compound  symmetry  case  functional  remark  transition level above valence band (0/-1) [eV]
ZnInCrSe4  Imma  Sb on Se's site  ML-DFT-HSE06  further charges may be stable  0.73
Sr3CeS7  Imm2  Ce vacancy  ML-r2SCAN+rVV10 with HSE06 band edges  further charges may be stable  0.92
Bi2Cr5O18  P1, #1  antisite Cr on the Bi sublattice (Cr_{Bi})  ML-r2SCAN+rVV10 with HSE06 band edges  further charges may be stable  2.69
Li4AlGa3Se6O2  P1  Li vacancy  ML-DFT-HSE06  further charges may be stable  0.62
AgGeSbO5  C2/c, #15  Al at the Ge position (Al_{Ge})  ML-r2SCAN with HSE06 band edges  further charges may be stable  1.14
Ca2SiO4 (dicalcium silicate)  Pc, #7  N at the O position (N_{O})  ML-r2SCAN with HSE06 band edges  further charges may be stable  2.61
HfF4 (hafnium tetrafluoride)  P3_221, #154  interstitial F (F_{i})  ML-r2SCAN with HSE06 band edges  further charges may be stable  2.58
GeO2 (germania)  Pbcn, #60  La at the Ge position (La_{Ge})  ML-r2SCAN with HSE06 band edges  further charges may be stable  1.35
GeO (germanium monoxide)  Pca2_1, #29  Cl at the O position (Cl_{O})  ML-r2SCAN+rVV10 with HSE06 band edges  further charges may be stable  1.80
ZnS  P63mc  Li on Zn's site  ML-r2SCAN with HSE06 band edges  further charges may be stable  0.28
NaHg9SbMo5O27  P21/m  O vacancy  ML-DFT-HSE06  further charges may be stable  2.81
Te (tellurium)  R-3, #148  As substitutional (As_{Te})  ML-DFT-HSE06  further charges may be stable  0.00
ferroelectric orthorhombic hafnia  -  Cu at the Hf position (Cu_{Hf})  ML-DFT-r2SCAN  further charges may be stable  1.20
Cu2MgSiTe3S  Cm, #8  Co at the Mg position (Co_{Mg})  ML-DFT-HSE06  further charges may be stable  1.05
MgCaTe2  I-42d, #122  Ni at the Mg position (Ni_{Mg})  ML-r2SCAN+rVV10 with HSE06 band edges  further charges may be stable  2.03
La2AgInS5  Cmc21  In vacancy  ML-DFT-HSE06  further charges may be stable  0.46